amorphous La$_{0.83}$Zr$_{0.17}$O$_{0.35}$N$_{0.82}$ by ML-r2SCAN+rVV10 (remark: a learned potential made the glass) → Young's modulus E 70 GPa
amorphous Te$_{68}$Ge$_{19}$S$_{13}$ by ML-r2SCAN+rVV10 (remark: a learned potential made the glass) → Young's modulus E 19 GPa
amorphous Nb$_{2}$O$_{5}$-TiO$_{2}$-GeO$_{2}$ (36.6 mol% TiO$_{2}$ and 22.5 mol% GeO$_{2}$, balance Nb$_{2}$O$_{5}$) by ML-r2SCAN+rVV10 (remark: a learned potential made the glass) → Young's modulus E 76 GPa
amorphous Zn82Si18 oxide by ML-r2SCAN+rVV10 (remark: a learned potential made the glass) → Young's modulus E 85 GPa
amorphous Se$_{58}$Sb$_{36}$As$_{6}$ by ML-r2SCAN+rVV10 (remark: a learned potential made the glass) → Young's modulus E 19 GPa
amorphous Se$_{54}$Si$_{24}$Ag$_{22}$ by ML-r2SCAN+rVV10 (remark: a learned potential made the glass) → Young's modulus E 28 GPa
amorphous Mo64Nb21B15 oxide by ML-r2SCAN+rVV10 (remark: a learned potential made the glass) → Young's modulus E 43 GPa
amorphous Si$_{0.76}$Ca$_{0.18}$B$_{0.06}$O$_{0.58}$N$_{0.8}$ by ML-r2SCAN+rVV10 (remark: a learned potential made the glass) → Young's modulus E 138 GPa
amorphous Ga39Zn31Si30 oxide by ML-r2SCAN+rVV10 (remark: a learned potential made the glass) → Young's modulus E 85 GPa
amorphous Ta$_{2}$O$_{5}$-ZrO$_{2}$-Bi$_{2}$O$_{3}$ (38.6 mol% Ta$_{2}$O$_{5}$ and 12.9 mol% Bi$_{2}$O$_{3}$, balance ZrO$_{2}$) by ML-r2SCAN+rVV10 (remark: a learned potential made the glass) → Young's modulus E 96 GPa
amorphous Sb$_{51}$Ge$_{34}$Te$_{15}$ by ML-r2SCAN+rVV10 (remark: a learned potential made the glass) → Young's modulus E 38 GPa
amorphous Li50Ga42Sn8 oxide by ML-r2SCAN+rVV10 (remark: a learned potential made the glass) → Young's modulus E 95 GPa
amorphous B$_{2}$O$_{3}$/Bi$_{2}$O$_{3}$-doped HfO$_{2}$ (12.4 mol% B$_{2}$O$_{3}$ and 11.8 mol% Bi$_{2}$O$_{3}$) by ML-r2SCAN+rVV10 (remark: a learned potential made the glass) → Young's modulus E 102 GPa
Cu$_{54}$Y$_{46}$ glass by ML-DFT (r2SCAN) (remark: a learned potential made the glass; the modulus is about 15% above a fully relaxed glass's) → Young's modulus E 48 GPa
amorphous Cu48B21Hf31 by ML-DFT (r2SCAN) (remark: a learned potential made the glass; the modulus is about 15% above a fully relaxed glass's) → Young's modulus E 124 GPa
amorphous S$_{42}$Se$_{34}$Si$_{17}$Sn$_{7}$ by ML-r2SCAN+rVV10 (remark: a learned potential made the glass) → Young's modulus E 13 GPa